README: all listed values are machine-learned estimates of what the stated method would give and should not be cited as calculations or measurements. Some random noise has been added.

As for a film of Bi(0001) on anti-rutile-type Ti2N(111) with an amount of B equivalent to 0.38 ML at the interface (remark: this method has passed no lab check, and failed one on pairs that react), the relaxed adhesion energy (work per area to split the interface, minimized over which surface keeps the impurity) with estimated r2SCAN+rVV10 comes out at 1.3 J/m².
Note that the estimated r2SCAN relaxed separation energy per unit area for an interface holding 4.5e14 Al atoms per square centimetre between Ga(010) and MgF2(100) (rutile structure) (remark: not checked against measurements) is about 0.21 J/m2.
For the cumulative binding energy for a vacant site bordered by three Be and one Zn in substitutional positions in germanium (remark: all defects neutral), the estimated HSE06 value is 2.16 eV.
Applied to the complex formed when the C_i defect joins a vacant site bordered by three B in substitutional positions in silicon, estimated HSE06 gives the capture energy (drop in energy on adding one neutral interstitial to the neutral cluster) as 3.9 eV.
The estimated HSE06 neutral binding energy (referenced to the two isolated neutral defects, positive if pairing is favoured) for Cu occupying one Zn site and a single Zr interstitial on neighbouring sites in ZnO is 3.91 eV.
For an interstitial Hf atom and the Ta-on-Si substitution in adjacent positions in the SiGe, ordered as zinc blende (the real alloy is random) lattice, estimated HSE06 gives the complex binding energy (sum of the two neutral formation energies minus that of the neutral pair) as about 1.2 eV.
For the binding energy (cost of moving the two defects far apart, all species neutral) for an extra Zn atom between lattice sites paired with substitutional W on the Zn site at nearest-neighbour distance in zinc-blende ZnTe, the estimated HSE06 value is about 1.1 eV.
What does estimated HSE06 give for the pairwise binding energy of the first-neighbour pair formed by the Na interstitial and the Pt_i defect in SiC (P63mc) (remark: all defects neutral)? 1.96 eV.
Property: neutral-state binding energy; system: the first-neighbour pair formed by Ti substituting for Si and a vacant lattice site in silicon; estimated HSE06 value: 3.2 eV.
For the dopant-decorated vacancy Be2V in Si (Fd-3m), the total binding energy (energy released on assembling the neutral cluster from isolated neutral defects) at the estimated HSE06 level of theory is 3.1 eV.
Estimated r2SCAN puts the segregation energy (energy change on moving the dopant from inside the semiconductor to its most stable interface site) for an interstitial Li atom at the interface that Si(111) forms with ZrIr3 (remark: an idealized interface) at -0.87 eV.
With the estimated HSE06 functional, the pair binding strength (energy by which the neutral pair lies below its separate neutral constituents) for the first-neighbour pair formed by substitutional N and Cr occupying one Si site in Si (Fd-3m) works out to about 2.5 eV.
